crystal & functional & estimated second layer's gap [eV] \\
\hline
interface of Al₀.₅₆₂₅In₀.₄₃₇₅Sb with Al₀.₁₂₅In₀.₈₇₅As, strained to InAs (001) & ML-HSE06 + SOC & 0.50 \\
interface of In₀.₂₅Ga₀.₇₅As₀.₃₇₅P₀.₆₂₅ with In₀.₁₂₅Al₀.₃₇₅Ga₀.₅As₀.₄₃₇₅P₀.₅₆₂₅, strained to GaAs (001) & ML-HSE06 + SOC & 1.9 \\
interface of GaN with In₀.₁₂₅Al₀.₂₅Ga₀.₆₂₅N, strained to GaN (0001) & ML-HSE06 + SOC & 3.2 \\
interface of Al₀.₁₂₅In₀.₈₇₅As with Mg₀.₅₆₂₅Zn₀.₄₃₇₅Se, strained to ZnTe (001) & ML-HSE06 + SOC & 2.5 \\
interface of In₀.₂₅Ga₀.₇₅As₀.₈₁₂₅Sb₀.₁₈₇₅ with Al₀.₈₁₂₅Ga₀.₁₈₇₅As₀.₁₂₅Sb₀.₈₇₅, strained to In₀.₁₈₇₅Al₀.₈₁₂₅Sb (001) & ML-HSE06 + SOC & 1.2 \\
interface of Al₀.₆₈₇₅In₀.₃₁₂₅As with InP₀.₆₈₇₅As₀.₃₁₂₅, strained to InP (001) & ML-HSE06 + SOC & 1.0 \\
Al0.5Ga0.5Sb/AlAs0.0625Sb0.9375 on InAs(001) & ML-HSE06 + SOC & 1.5 \\
Al0.5625Ga0.4375As0.3125P0.6875/InP on GaAs(001) & ML-HSE06 + SOC & 1.4 \\
Al0.6875Ga0.3125As/Al0.25Ga0.75As0.625Sb0.375 on Si(001) & ML-HSE06 + SOC & 0.8 \\
In0.0625Ga0.9375P/Al0.125Ga0.875As on Si0.125Ge0.875(110) & ML-HSE06 + SOC & 1.5 \\
AlAs0.3125P0.6875/AlAs0.75Sb0.25 on AlAs0.4375P0.5625(001) & ML-HSE06 + SOC & 1.2 \\
interface of Ga₀.₈₁₂₅Al₀.₁₈₇₅P with Al₀.₁₂₅In₀.₈₇₅P, strained to GaAs₀.₈₇₅P₀.₁₂₅ (001) & ML-HSE06 + SOC & 1.7 \\
interface of Si with In₀.₅Al₀.₁₂₅Ga₀.₃₇₅As, strained to Ge (110) & ML-HSE06 + SOC & 0.9 \\
interface of Al₀.₉₃₇₅Ga₀.₀₆₂₅As₀.₃₇₅Sb₀.₆₂₅ with Ga₀.₇₅Al₀.₂₅Sb, strained to GaSb (001) & ML-HSE06 + SOC & 0.9 \\
interface of Al₀.₃₇₅In₀.₆₂₅As with GaSb₀.₂₅As₀.₇₅, strained to InP (001) & ML-HSE06 + SOC & 0.59 \\
interface of AlSb₀.₂₅P₀.₇₅ with Mg₀.₇₅Cd₀.₂₅S, strained to Al₀.₈₇₅Ga₀.₁₂₅As (001) & ML-HSE06 + SOC & 3.7 \\
interface of In₀.₅₆₂₅Al₀.₄₃₇₅As₀.₆₂₅P₀.₃₇₅ with Ga₀.₆₈₇₅Al₀.₃₁₂₅As, strained to GaSb (001) & ML-HSE06 + SOC & 0.48 \\
interface of Cd₀.₉₃₇₅Mg₀.₀₆₂₅S₀.₅Se₀.₅ with Hg₀.₂₅Mg₀.₇₅S₀.₆₂₅Te₀.₃₇₅, strained to MgSe₀.₈₁₂₅Te₀.₁₈₇₅ (001) & ML-HSE06 + SOC & 1.9 \\
Al0.1875Ga0.8125N/Mg0.25Zn0.75O on ZnO(0001) & ML-HSE06 + SOC & 3.2 \\
interface of AlSb₀.₂₅P₀.₇₅ with AlAs₀.₃₁₂₅P₀.₁₈₇₅Sb₀.₅, strained to GaAs (001) & ML-HSE06 + SOC & 1.2 \\
GaAs0.6875Sb0.3125/In0.6875Ga0.3125As0.5P0.5 on InP(001) & ML-HSE06 + SOC & 1.0 \\
GaAs0.25Sb0.75/In0.0625Al0.9375As on GaSb(001) & ML-HSE06 + SOC & 1.1 \\
interface of AlP₀.₃₁₂₅As₀.₆₈₇₅ with AlSb₀.₉₃₇₅As₀.₀₆₂₅, strained to InAs (110) & ML-HSE06 + SOC & 1.4 \\
interface of In₀.₅₆₂₅Al₀.₁₂₅Ga₀.₃₁₂₅As with Ga₀.₀₆₂₅In₀.₉₃₇₅As, strained to InAs (001) & ML-HSE06 + SOC & 0.27 \\
In0.125Ga0.875As/GaAs0.3125Sb0.6875 on GaAs(001) & ML-HSE06 + SOC & 0.7 \\
interface of Zn₀.₈₇₅Mg₀.₁₂₅O with GaN, strained to In₀.₃₁₂₅Al₀.₆₈₇₅N (101̄0) & ML-HSE06 + SOC & 2.9 \\
GaAs0.3125Sb0.6875/AlAs on GaAs(001) & ML-HSE06 + SOC & 2.0 \\
interface of AlSb₀.₃₁₂₅As₀.₆₈₇₅ with Zn₀.₈₁₂₅Mg₀.₁₈₇₅S₀.₂₅Te₀.₇₅, strained to InP (001) & ML-HSE06 + SOC & 1.9 \\
In0.4375Ga0.5625Sb/In0.5625Ga0.4375Sb on InAs(001) & ML-HSE06 + SOC & 0.26 \\
interface of GaSb₀.₈₇₅As₀.₁₂₅ with Ga₀.₃₇₅In₀.₆₂₅Sb, strained to Si (001) & ML-HSE06 + SOC & 0.10 \\
interface of In₀.₁₈₇₅Al₀.₆₈₇₅Ga₀.₁₂₅As with Al₀.₃₇₅Ga₀.₆₂₅As₀.₂₅P₀.₇₅, strained to GaAs (110) & ML-HSE06 + SOC & 1.9 \\
interface of Ga₀.₃₁₂₅In₀.₆₈₇₅As with Ga₀.₇₅Al₀.₂₅Sb, strained to ZnTe (001) & ML-HSE06 + SOC & 0.9 \\